Estimates, from a fitted model

For each compound: ML-estimated volume per atom [Å³]; ML-estimated energy of formation [eV/at.]; ML-estimated shear modulus [GPa]; ML-estimated Debye temperature θ_D [K]; ML-estimated modulus of elasticity [gigapascals]
Na3NbTe4: 32.6 -0.75 5.6 128 14
CaIrIn: 21.8 -0.49 34.8 220 90
MgGe2H8S2N2O4: 12.59 -1.02 14.1 344 36
MgH4PS5F: 16.96 -0.78 8.9 266 23
Na2Si3Au: 21.7 -0.19 23.5 291 59
Fe6B5O15F3: 10.19 -2.23 59 559 160
Rb7Hf3I18Br: 42.2 -1.44 6.3 110 16
C10H13Br: 9.63 -0.02 4.39 260 11
MgGaCu2: 14.00 -0.16 40.6 320 110
H11AuC6O3Cl2: 10.88 -0.30 6.1 224 16
Al7Sb2N9C2: 14.04 -0.87 51 495 130
K3Bi2As3H2O13: 14.56 -1.59 22.6 285 57
B3LuO10Sr4: 13.39 -3.24 41.8 405 100
Rb4Pr3Fe3Pd6S17: 23.9 -1.13 16.2 215 42
cubic BaFe13 (Fm-3c): 13.95 0.07 60 369 160
Sr2MnReO6 (Fm-3m): 12.70 -2.52 60 397 160
SnCS3: 22.2 -0.15 10.2 195 24
H10SeC3NiO2Cl2: 11.23 -0.46 8.0 269 21
Y0.66Eu0.34Pd3S4: 18.41 -1.00 31.5 261 80
Ca2TaN3: 15.39 -1.42 55 392 140
PFeNiS4F: 19.02 -0.82 20.5 284 54
NAl6H6: 12.03 -0.17 29.2 523 72
CsInPHO5: 14.44 -2.15 26.7 308 68
Ta2Ni2B2H2O11: 9.43 -2.29 78 523 200